Estimates, from a fitted model

Columns: ML-estimated electron work function [electronvolts]; ML-estimated formation energy [eV/atom]
ZrSe₁.₆₃S₀.₃₇ 5.3, -1.6
AgCSO 5.3, -0.41